| Compound | Space group | Method | Result |
|---|---|---|---|
| Mg2SiRh4O10 | Fd-3m, #227 | ML-DFT (r2SCAN) | reflectance below the gap 0.163 |
| Ni2InSn2 | P4/mbm, #127 | ML-DFT (r2SCAN) | elastic constant (C66) 44.0 GPa |